Estimated by a model fitted to DFT

| compound | symmetry | case | functional | activation energy for migration [eV] |
|---|---|---|---|---|
| TiO2 | P42/mnm | F migration by the interstitial mechanism, rutile, charge -1 | ML-predicted r2SCAN | 0.5 |